Estimates for ideal, clean interfaces

bismuth dioxide (100) on top of beryllium aluminate (101) was studied in estimated r2SCAN+rVV10, where its work of separation per unit area equals 1.1 J m⁻². Within estimated r2SCAN+rVV10, terbium monotelluride (100) on top of lanthanum copper oxyselenide (102) (remark: this method failed a lab check: work of separation) is found to have a work of separation per unit area of 0.8 J m⁻². Within estimated r2SCAN+rVV10, Pbcn W2C(010) on P212121 ZnO2H2(001) (remark: this method failed a lab check: work of separation) is found to have a work of separation per unit area of 2.4 J m⁻². Within estimated r2SCAN+rVV10, F-43m BP(111)B on Pm-3m CsHgF3(100) is found to have a work of separation per unit area of 1.9 J m⁻². niobium ditelluride (20-1) on top of Cu6Sn5(100) was studied in estimated r2SCAN+rVV10, where its work of separation per unit area equals 0.7 J m⁻². Within estimated r2SCAN+rVV10, a film of ruthenium aluminide (110) on strontium molybdate(IV) (110) (cubic perovskite type) (remark: this method has passed no lab check, and failed one on pairs that react) is found to have an interface separation energy of 2.1 J m⁻². AlInP2(100) [zincblende (110)] on top of cubic gallium nitride (110) was studied in estimated r2SCAN+rVV10, where its work of separation per unit area equals 1.8 J m⁻². Within estimated r2SCAN+rVV10, dititanium carbide (110) on top of boron arsenide (110) (remark: this method failed a lab check: work of separation) is found to have a work of separation per unit area of 3.2 J m⁻². Within estimated r2SCAN+rVV10, TiW(100) [bcc (100)] on top of rhodium(100) is found to have a work of separation per unit area of 5.7 J m⁻². Mo5Ge3(110) on top of CoGa(110) was studied in estimated r2SCAN+rVV10, where its work of separation per unit area equals 3.3 J m⁻². Within estimated r2SCAN+rVV10, Fm-3m NdS(100) on Fm-3m BaS(100) (remark: this method failed a lab check: work of separation) is found to have a work of separation per unit area of 0.5 J m⁻². Ba2ZnN2(001) on top of potassium telluride (111) was studied in estimated r2SCAN+rVV10, where its work of separation per unit area equals 0.4 J m⁻². yttrium monosilicide (001) on top of Cr3C(001) was studied in estimated r2SCAN+rVV10, where its work of separation per unit area equals 3.4 J m⁻². barium bismuthate (001) on top of aluminum nitride (0001)A was studied in estimated r2SCAN+rVV10, where its work of separation per unit area equals 2.4 J m⁻². dinickel silicide (100) on top of MgTe2O5(010) was studied in estimated r2SCAN+rVV10 (remark: this method failed a lab check: work of separation), where its work of separation per unit area equals 1.2 J m⁻². Within estimated r2SCAN+rVV10, LaGa2(0001) on top of calcium cyanamide (01-12) (remark: this method failed a lab check: work of separation) is found to have a work of separation per unit area of 1 J m⁻².